| Compound | Space group | Functional | Result |
|---|---|---|---|
| C6H6BrO | Pnma, #62 | ML-r2SCAN+rVV10 | electron effective mass along c 4 m_e |
| F4 Mg1 Na1 | P2_1/c, #14 | ML-r2SCAN+U | mdh* 12 m_e |
| NiPd5Au2 | Pbam | ML-r²SCAN | ε2 at 1.5 eV excluding the intraband (Drude) term 27 |
| Ca2 Ce1 O6 Pt1 | Fm-3m, #225 | ML-r²SCAN | predicted slope of Eg versus the natural logarithm of volume -2.8 eV |
| Ba40 Ir15 P5 S6 Te9 | R-3m, #166 | ML-r2SCAN+rVV10 | minimum unscreened plasma energy over polarizations 0.5 eV |
| S4C4 | I-42m | ML-HSE06 | predicted minimum direct energy gap 3.8 eV |
| Cs2ZnPH | P21/m | ML-r2SCAN+rVV10 | D_calc 4.0 g/cm³ |
| Ca4YCu5SiAg | I4mm | ML-r²SCAN | smallest principal plasma frequency 2.6 eV |